Ge(001)/W<sub>2</sub>B interface; ML-r2SCAN with HSE06 band edges (remark: this method failed a lab check); n-type Schottky barrier height: 0.56 eV